Q: What does ML-DFT (r2SCAN) give for CaLaSi2 (#63)?
A: The spectral width of the hyperbolic regime is 0.000 eV.

Task: estimate the ML-DFT (r2SCAN) result for Ca2Ir2Si3Hf (#44).
Answer: spectral width of the hyperbolic regime 0.000 eV

Task: estimate the ML-DFT (r2SCAN) result for Y3Ag7Ga4 (#15).
Answer: spectral width of the hyperbolic regime 0.000 eV

Q: What does ML-DFT (r2SCAN) give for Y3Mg12Al15Zn10In2 (#164)?
A: The spectral width of the hyperbolic regime is 0.000 eV.

Q: What does ML-DFT (r2SCAN) give for YPd6Zn5 (#65)?
A: The spectral width of the hyperbolic regime is 0.000 eV.

Q: What does ML-DFT (r2SCAN) give for Y4RuCu (P21/c)?
A: The spectral width of the hyperbolic regime is 0.000 eV.

Q: What does ML-DFT (r2SCAN) give for MoPd2Ga2 (#164)?
A: The spectral width of the hyperbolic regime is 0.000 eV.

Q: What does ML-DFT (r2SCAN) give for Ba15Nb (#65)?
A: The spectral width of the hyperbolic regime is 0.000 eV.

Task: estimate the ML-DFT (r2SCAN) result for NdMn6Ge6 (#191).
Answer: spectral width of the hyperbolic regime 0.000 eV

Task: estimate the ML-DFT (r2SCAN) result for La3Rh8Pt (R-3m).
Answer: spectral width of the hyperbolic regime 0.000 eV

Q: What does ML-DFT (r2SCAN) give for Pd9Si2P (#123)?
A: The spectral width of the hyperbolic regime is 0.000 eV.

Task: estimate the ML-r2SCAN+U result for Bi2CoS6 (#150).
Answer: spectral width of the hyperbolic regime 0.001 eV

Task: estimate the ML-DFT (r2SCAN) result for Ba4In3Sn (Pmm2).
Answer: spectral width of the hyperbolic regime 0.001 eV

Q: What does ML-DFT (r2SCAN) give for CoRuP4 (#10)?
A: The spectral width of the hyperbolic regime is 0.205 eV.

Task: estimate the ML-DFT (r2SCAN) result for La5Au3In (#193).
Answer: spectral width of the hyperbolic regime 0.000 eV

Q: What does ML-DFT (r2SCAN) give for Ba2Ca12In10Ag9Au6 (Cmcm)?
A: The spectral width of the hyperbolic regime is 0.000 eV.

Q: What does ML-DFT (r2SCAN) give for CaZn2GaMg (#44)?
A: The spectral width of the hyperbolic regime is 0.000 eV.

Q: What does ML-DFT (r2SCAN) give for Zn11GaAg8Pt (#1)?
A: The spectral width of the hyperbolic regime is 0.000 eV.

Q: What does ML-DFT (r2SCAN) give for V2NiPd (#123)?
A: The spectral width of the hyperbolic regime is 0.000 eV.

Task: estimate the ML-DFT (r2SCAN) result for Ta4AuAlC2 (P-6m2).
Answer: spectral width of the hyperbolic regime 0.000 eV

Task: estimate the ML-DFT (r2SCAN) result for Y4Mg8InGe3 (P63/mmc).
Answer: spectral width of the hyperbolic regime 0.000 eV

Q: What does ML-DFT (r2SCAN) give for LaAuIn2 (#63)?
A: The spectral width of the hyperbolic regime is 0.000 eV.

Task: estimate the ML-DFT (r2SCAN) result for Fe3AgGa2 (#164).
Answer: spectral width of the hyperbolic regime 0.000 eV

Q: What does ML-DFT (r2SCAN) give for Hf3ZrPt3Au (#10)?
A: The spectral width of the hyperbolic regime is 0.000 eV.

Q: What does ML-DFT (r2SCAN) give for Zr4GaSnC2 (P-6m2)?
A: The spectral width of the hyperbolic regime is 0.000 eV.

Q: What does ML-DFT (r2SCAN) give for Ca3Cu15Ge2As4 (#71)?
A: The spectral width of the hyperbolic regime is 0.000 eV.

Q: What does ML-DFT (r2SCAN) give for Bi5S2 (#15)?
A: The spectral width of the hyperbolic regime is 0.000 eV.

Task: estimate the ML-DFT (r2SCAN) result for Ba4Mg3Ag (#123).
Answer: spectral width of the hyperbolic regime 0.000 eV

Q: What does ML-DFT (r2SCAN) give for Pd6PtSb (P4/mmm)?
A: The spectral width of the hyperbolic regime is 0.000 eV.

Task: estimate the ML-DFT (r2SCAN) result for ScMgCu4Pd2 (#123).
Answer: spectral width of the hyperbolic regime 0.000 eV

Task: estimate the ML-DFT (r2SCAN) result for OV2Mo3B4 (Amm2).
Answer: spectral width of the hyperbolic regime 0.000 eV

Task: estimate the ML-DFT (r2SCAN) result for Sc4Zn8Pt9Rh3 (#12).
Answer: spectral width of the hyperbolic regime 0.000 eV